Machine-learning estimates for known or invented materials:

Q: What does ML-DFT (r2SCAN) give for La3B2AgZn3 (P-62m, hexagonal)?
A: The unscreened Drude plasma frequency ħω_p is 3.05 eV.

Task: estimate the ML-DFT (r2SCAN) result for YPdZn (P63/mmc, hexagonal).
Answer: unscreened Drude plasma frequency ħω_p 5.24 eV

Q: What does ML-DFT (r2SCAN) give for Y3Zn4Si4 (Immm, orthorhombic)?
A: The unscreened Drude plasma frequency ħω_p is 3.73 eV.

Q: What does ML-DFT (r2SCAN) give for Ni6AsTe2 (I4mm, tetragonal)?
A: The unscreened Drude plasma frequency ħω_p is 3.87 eV.

Task: estimate the ML-DFT (r2SCAN) result for Sr2RhAu3Ge4 (P-4m2, tetragonal).
Answer: unscreened Drude plasma frequency ħω_p 4.85 eV

Q: What does ML-DFT (r2SCAN) give for TbIn4Au (F-43m)?
A: The unscreened Drude plasma frequency ħω_p is 4.20 eV.

Task: estimate the ML-DFT (r2SCAN) result for La4Ir2Au5 (P2/m, monoclinic).
Answer: unscreened Drude plasma frequency ħω_p 3.07 eV

Task: estimate the ML-DFT (r2SCAN) result for FePdZn2 (P4/mmm, tetragonal).
Answer: unscreened Drude plasma frequency ħω_p 5.59 eV